# ML estimates (not calculations)

With ML-r2SCAN with HSE06 band edges, we obtain for substitutional N on the O site in C9H19O5P (P-1) (remark: further charges may be stable) a (0/-1) defect level above the top of the valence band of 3.32 eV.
With ML-r2SCAN with HSE06 band edges, we obtain for a missing Li atom in Li4Y3ScS8 (R-3m) (remark: further charges may be stable) a (0/-1) defect level above the top of the valence band of 0.23 eV.
Calculations on O vacancy in GeSi31O64 (C2) with ML-r2SCAN with HSE06 band edges (remark: further charges may be stable) yield a (0/-1) defect level above the top of the valence band of 6.51 eV.
Calculations on antisite S on the B sublattice in B2S3 (Cc) with ML-HSE06 (remark: further charges may be stable) yield a (0/-1) defect level above the top of the valence band of 1.40 eV.